Estimates from a network trained on simulations for possibly hypothetical materials (not simulated directly):

We ran ML-r2SCAN+rVV10 on amorphous Sb61Si8Se31 (remark: a learned potential made the glass) and found that its tensile modulus is 26 GPa.